Approximate values from a learned model for known or invented materials (not first-principles results).

- TiAl2GaSn2Pt10 (space group P4/mmm): ML-DFT (r2SCAN) estimated VBM–CBM gap 0.0 eV
- amorphous BTbO3 on InP: ML-r²SCAN with hybrid band edges (remark: a learned potential made the glass; this method failed a lab check; 4f levels left out) conduction band offset (insulator relative to the semiconductor) 3.3 eV
- YbBr2 (space group #60): ML-r²SCAN+rVV10 estimated VBM–CBM gap 0.9 eV
- (10-14)-oriented AuSr2Te surface (space group #166): an ML model of the study of adsorption in HSE06+D4 (starting from r²SCAN's structures) adsorption energy ΔE_S calculated with HSE06+D4 -1.7 eV
- (102)-oriented Cu4GaKS4 surface (space group #113): ML-r²SCAN+rVV10 VBM depth below vacuum 4.3 eV
- ordered Cd0.25Zn0.75Se (space group #115), arsenic-on-selenium substitution, under the most favorable growth conditions for the defect: ML-r²SCAN+rVV10 with HSE06 band edges (remark: further charges may be stable) E_form (EF at midgap) 0.7 eV
- MnInP2O8 (space group #12), oxygen vacancy, under the most favorable growth conditions for the defect: ML-r²SCAN with HSE06 band edges (remark: further charges may be stable) E_form (EF at midgap) 1.2 eV
- Sr2GeO4 (space group P21/c): ML-DFT (r2SCAN) static εr 12